Estimates, from a fitted model

# ML-estimated energy gap [eV]; ML-estimated volume modulus [GPa]
HfSe$_{1.5}$Te$_{0.5}$ 0.68 36
Ge$_{0.9}$Si$_{0.1}$S 1.78 32
NaHoZnTe3 1.60 27
K0.97In0.8Ge0.03Se2 2.46 21
Sb$_{1.76}$Cr$_{0.24}$Te$_3$ 0.22 36
GaP$_{0.77}$Sb$_{0.23}$ 1.77 79
Zn$_2$MoSO$_7$ 4.35 41
Tl$_{1.8}$V$_6$S$_{3.6}$O$_{2.4}$ 0.26 90
YMnTe$_3$Cu 0.86 41
orthorhombic Ca$_{0.08}$Zn$_{0.92}$GeN$_2$ (Pna2$_1$, orthorhombic) 3.12 170
Na$_2$SnSO$_6$ 4.53 60
Ag$_{0.6}$Na$_{0.4}$NbO$_3$ 2.83 140
orthorhombic TlSnPS$_4$ (Pna2$_1$, orthorhombic) 2.29 19
Hg$_3$Bi$_2$(SI$_4$)$_2$ 2.10 18
Ta$_2$ZnPb$_3$O$_9$ 3.50 110
Ga$_{0.85}$In$_{0.15}$P 2.24 80
Ga2Te2S 1.53 38
V$_2$FeO$_6$ 1.37 78
tetragonal Bi$_{0.3}$Au$_{0.7}$NaOSe (P4/nmm, tetragonal) 1.19 37
Cs$_3$Dy$_{0.28}$Sb$_{1.72}$Br$_9$ 2.53 13
orthorhombic SiV$_4$S$_8$ (Imm2, orthorhombic) 0.49 90
Ga$_2$Ag$_2$GeSe$_6$ 1.96 40
BiHfS$_3$ 1.01 44
CuBiS2Br 0.95 43
C$_3$H$_6$Sb$_4$Cl$_6$ 2.58 11
NaCs2Er0.98Mo0.02Cl6 4.91 22
In$_{0.37}$Ga$_{1.63}$HgSe$_4$ 1.87 39
Fm-3m Cs2AgBi0.2Sb0.8I6 1.70 19
Rb$_2$Ti$_3$O$_7$ 3.41 90
Cr$_3$YTe$_6$ 0.17 47
RbDy2Cu3S5 2.13 61
TbTlAg$_2$Se$_4$ 0.95 45